{"compound": "CaTaPd₂", "space_group": "Fm3̄m", "system": "(331) slab", "method": "ML-r2SCAN", "E_surf [J m⁻²]": 0.92}
{"compound": "Rh2MnAc", "space_group": "Pmma", "method": "ML-r2SCAN", "estimated E_gap [eV]": 0.00}